Surrogate-model predictions

Compound, System, Functional, Result
rock-salt TaC, Zn_C + V_C complex, ML-estimated r2SCAN, hopping barrier for long-range diffusion 4.21 eV
HfO2, "Co interstitial [+1], polar orthorhombic", ML-estimated r2SCAN, migration barrier 1.98 eV